Neural-network predictions for known or invented materials.

[ML-r2SCAN] glassy Sc₀.₆₄Zr₀.₃₆O₁.₆₈ (remark: a learned potential made the glass): zero-frequency dielectric constant = 22.1
[ML-r2SCAN] amorphous Ti82Pb18 oxide (remark: a learned potential made the glass): zero-frequency dielectric constant = 31.9
[ML-r2SCAN] glassy AlTaOxNy (Al:Ta = 72:28, O:N = 50:50) (remark: a learned potential made the glass): zero-frequency dielectric constant = 13.7
[ML-r2SCAN] glassy HfSiZrOxNy (Hf:Si:Zr = 77:16:7, O:N = 56:44) (remark: a learned potential made the glass): zero-frequency dielectric constant = 21.4